Formula, Symmetry, Case, Functional, Remark, Result
C8H14, P2_1/c, -, ML-r2SCAN+rVV10, -, predicted band-gap energy 5.25 eV
Ba2Sn(CaO3)2, Aea2, (010) facet, ML-r²SCAN, -, ionization energy 4.11 eV
amorphous Zr-Y-Nb-Mg-O (cation ratio Zr:Y:Nb:Mg = 52:30:10:8), -, -, ML-r²SCAN, a learned potential made the glass, ε(0) 22.1
Pm-3m NdCd(100) on C2/m TaAs2(20-1), -, -, ML-r2SCAN+rVV10, this method failed a lab check, work of separation per unit area 3.02 J/m²
ZnInAsSe, R3m, Se on As's site, ML-HSE, further charges may be stable, (0/1+) donor level above the valence band 1.05 eV
ZrNb4O8 (zirconium niobium oxide), P-6m2, -, ML-r²SCAN, -, modulus of rigidity (G) 107 GPa
Ag3NbS4 (silver niobium sulfide), Pnma, "(010) facet, from the bulk band edges", ML-HSE, -, ionization energy 6.39 eV
Sr2MoH12C17O10, Pnma, -, ML-r²SCAN, -, predicted band-gap energy 2.74 eV
HeZrZnSnRu, F-43m, -, ML-r²SCAN, -, static k value 42.8
NaGaF6 (sodium gallium fluoride), Pnma, -, ML-HSE, -, electronic dielectric constant 1.95
Al0.9375Ga0.0625As0.9375Sb0.0625/Ga0.25Al0.75As interface on InP(001), -, -, ML-HSE06 + SOC, this method failed a lab check, valence band offset ΔEv (positive if lower in the second layer) -0.03 eV
Cu2RuO3 (copper ruthenium oxide), Pnna, -, ML-r²SCAN, -, mean linear CTE at room temperature 5.4 ppm/°C
BeS (beryllium sulfide), P6_3mc, -, ML-r²SCAN, -, static k value 7.0
CdGa4As4Se, R3m, point defect Ga(Cd), ML-r2SCAN with HSE06 band edges, further charges may be stable, (0/1+) donor level above the valence band 1.12 eV
BaPbS3 (barium lead sulfide), Pnma, -, ML-r²SCAN, -, bulk modulus B0 45.2 GPa
Ca4NiO5 (calcium nickel oxide), Pmmn, -, ML-HSE, -, predicted band-gap energy 4.27 eV
Hf-Ti-Zn-Ga compound HfTiZnGa, I-4m2, -, ML-r²SCAN, -, formation enthalpy -0.34 eV per atom
Ca2Sc6Cu6Si5Ag12, Pnma, -, "ML-r2SCAN, quasi-harmonic to first order", -, r2SCAN-calculated average linear thermal expansivity at room temperature 14.9 ppm/°C
Zr-Ag compound ZrAg2, I4/mmm, "Ag_Zr + Zr_Ag antisite pair, charge: 0", ML-r²SCAN, -, formation energy of a pair of neighbouring anti-site defects 1.67 eV
"amorphous gallium-silicon-tellurium-selenium (9 at.% Ga, 5 at.% Si, 27 at.% Te and 59 at.% Se)", -, -, an ML model of a learned potential, -, density 4.61 g/cm³
IrRhP (iridium rhodium phosphide), P4/nmm, "Ir_Rh + Rh_Ir antisite pair, charge: 0", ML-r²SCAN, -, formation energy of a pair of neighbouring anti-site defects 0.82 eV
RbNiSi2 (rubidium nickel silicide), Pmmn, -, ML-r²SCAN, -, predicted band-gap energy 0.00 eV
ZrTi3Fe6Si4Pt2, Cmcm, (221) facet, ML-r²SCAN, -, surface energy γ 2.13 J/m²
CaY2CdB2O8, Pnma, temperature: 300, ML-r2SCAN+rVV10, -, "average lattice thermal conductivity κL at room temperature without isotope scattering (Boltzmann transport equation, r2SCAN) 3.12 W/m-K"